Surrogate-model predictions

When a Zr_Ge substitution beside sulfur replacing an oxygen atom in rutile GeO2 is calculated with estimated HSE06, the energy gain upon S_O(+4) + Zr_Ge(0) + h⁺ → S_O–Zr_Ge(+5) is 0.77 eV.